Surrogate-model predictions

According to surrogate r2SCAN+rVV10, a film of Sr4As2O(101) on GaF3(0001) has an interfacial work of separation of 2.33 J/m².
According to surrogate r2SCAN+rVV10, a film of CoGa3(001) on MgSe2(100) (remark: this method failed a lab check: work of separation) has an interfacial work of separation of 1.97 J/m².
According to surrogate r2SCAN+rVV10, Cu3Au(111) bonded to V-terminated V3Si(111) (A15 type) (remark: this method has passed no lab check, and failed one on pairs that react) has an interfacial work of separation of 3.47 J/m².
At the surrogate r2SCAN+rVV10 level, a film of CoAl(110) on Zr5Te4(100) shows an interfacial work of separation of 1.21 J/m².
At the surrogate r2SCAN+rVV10 level, Sr(111) bonded to CoSi(110) (FeSi type) (remark: this method has passed no lab check, and failed one on pairs that react) shows an interfacial work of separation of 2.07 J/m².
At the surrogate r2SCAN+rVV10 level, Sr(001) bonded to YF3(010) (β-YF3 type) (remark: this method failed a lab check: a work of adhesion's change between two substrates) shows an interfacial work of separation of 0.48 J/m².
According to surrogate r2SCAN+rVV10, P4/mbm Nb3Si2(100) on Fd-3m HfMo2(100) has an interfacial work of separation of 4.79 J/m².
According to surrogate r2SCAN+rVV10, a film of Ga4GeO8(001) on rhombohedral InSe(0001) has an interfacial work of separation of 0.29 J/m².
According to surrogate r2SCAN+rVV10, a film of TiSi(001) on Ta(100) has an interfacial work of separation of 4.21 J/m².
According to surrogate r2SCAN+rVV10, a film of Ta2C(0001) on Sr2PdO3(001) (remark: this method failed a lab check: work of separation) has an interfacial work of separation of 1.9 J/m².
According to surrogate r2SCAN+rVV10, a film of Ti2GaC(0001) on 6H SiC(0001)B (remark: this method failed a lab check: work of separation) has an interfacial work of separation of 6.44 J/m².
According to surrogate r2SCAN+rVV10, a film of Ag2SO4(011) on Ca2SnO4(010) has an interfacial work of separation of 1.61 J/m².